Predictions of a model fitted to DFT (not simulated directly):

We ran ML-r2SCAN+rVV10 on Br$_2$Cl$_2$Os [P4$_2$/m] and found that its vibrational free energy at 600 K is -172 meV/atom.
We ran ML-r2SCAN+U on FeO$_3$W [Fmmm] and found that its vibrational free energy at 600 K is -56 meV/atom.
We ran ML-r2SCAN+U on Ba3Cr2MoO9 [P63/mmc] and found that its vibrational free energy at 600 K is -60 meV/atom.
We ran ML-r2SCAN+rVV10 on BiPoSb [Pnma] and found that its vibrational free energy at 600 K is -281 meV/atom.
We ran ML-r2SCAN meta-GGA on NaH3CCl3 [R-3m] and found that its vibrational free energy at 600 K is 5 meV/atom.
We ran ML-r2SCAN meta-GGA on Cs$_2$Ga$_2$GeLa$_6$S$_{16}$ [P6$_3$] and found that its vibrational free energy at 600 K is -155 meV/atom.
When Ho2MgSnPd4 [I-4] is calculated with ML-r2SCAN meta-GGA, the vibrational free energy at 600 K is -211 meV/atom.
We ran ML-r2SCAN+rVV10 on MnPSe$_4$ [C2/m] and found that its vibrational free energy at 600 K is -147 meV/atom.
When Sb2Te3 [P-3m1] is calculated with ML-r2SCAN+rVV10, the vibrational free energy at 600 K is -253 meV/atom.
We ran ML-r2SCAN meta-GGA on GeS$_4$ScTl [P2$_1$] and found that its vibrational free energy at 600 K is -155 meV/atom.
When CsCaH2F [P4/mmm] is calculated with ML-r2SCAN meta-GGA, the vibrational free energy at 600 K is -70 meV/atom.
We ran ML-r2SCAN meta-GGA on Mg$_{23}$Sr$_6$ [Fm$\bar{3}$m] and found that its vibrational free energy at 600 K is -166 meV/atom.
We ran ML-r2SCAN meta-GGA on LaNi [Pm$\bar{3}$m] and found that its vibrational free energy at 600 K is -262 meV/atom.
We ran ML-r2SCAN meta-GGA on Mn$_3$Sb$_4$Zr$_3$ [I$\bar{4}$3d] and found that its vibrational free energy at 600 K is -172 meV/atom.
When ordered LiTe$_{0.5}$S$_{1.5}$ [P2$_1$/c] is calculated with ML-r2SCAN meta-GGA, the vibrational free energy at 600 K is -136 meV/atom.
We ran ML-r2SCAN+rVV10 on AgCuIn2Te4 [I-42m] and found that its vibrational free energy at 600 K is -233 meV/atom.
When Ca$_2$S$_3$Sc$_2$Se$_2$ [P$\bar{3}$m1] is calculated with ML-r2SCAN+rVV10, the vibrational free energy at 600 K is -129 meV/atom.
We ran ML-r2SCAN meta-GGA on DyPtBi [P63/mmc] and found that its vibrational free energy at 600 K is -257 meV/atom.
We ran ML-r2SCAN meta-GGA on MnFr2PtS6 [R3] and found that its vibrational free energy at 600 K is -165 meV/atom.
When pyrochlore Ca$_2$O$_7$Sb$_2$ is calculated with ML-r2SCAN meta-GGA, the vibrational free energy at 600 K is -35 meV/atom.
We ran ML-r2SCAN+U on Ni$_7$O$_{24}$Sn$_8$Zn [P1] and found that its vibrational free energy at 600 K is -39 meV/atom.
When Li2BeSiO4 [Pc] is calculated with ML-r2SCAN meta-GGA, the vibrational free energy at 600 K is 30 meV/atom.
We ran ML-r2SCAN meta-GGA on BeZn2P2O8 [C2/c] and found that its vibrational free energy at 600 K is -1 meV/atom.
We ran ML-r2SCAN+U on Mg$_2$O$_4$Pt [P4/ncc] and found that its vibrational free energy at 600 K is -18 meV/atom.
We ran ML-r2SCAN+U on AgGaO$_8$Se$_2$ [C2/m] and found that its vibrational free energy at 600 K is -58 meV/atom.
When CsY2CuSe4 [Cmcm] is calculated with ML-r2SCAN+rVV10, the vibrational free energy at 600 K is -197 meV/atom.
We ran ML-r2SCAN meta-GGA on UAl6Co6Ru4 [Im-3] and found that its vibrational free energy at 600 K is -103 meV/atom.
We ran ML-r2SCAN+U on AgCu$_3$F$_7$ [C2/m] and found that its vibrational free energy at 600 K is -116 meV/atom.
We ran ML-r2SCAN+U on Mn3WO6 [R-3] and found that its vibrational free energy at 600 K is -67 meV/atom.
We ran ML-r2SCAN+rVV10 on Br$_5$CdLa [C2/m] and found that its vibrational free energy at 600 K is -245 meV/atom.
When H$_3$Sr [P6$_3$/mmc] is calculated with ML-r2SCAN meta-GGA, the vibrational free energy at 600 K is 54 meV/atom.
When CSnTi$_2$ [P6$_3$/mmc] is calculated with ML-r2SCAN meta-GGA, the vibrational free energy at 600 K is -73 meV/atom.